A fitted model's guesses for real and hypothetical materials (not simulated directly)

I4_1/amd Sn(100)/F-43m AlAs(110) contact by ML-r2SCAN+rVV10 with HSE06 band edges (remark: this method failed a lab check) => n-type Schottky barrier height 1.00 eV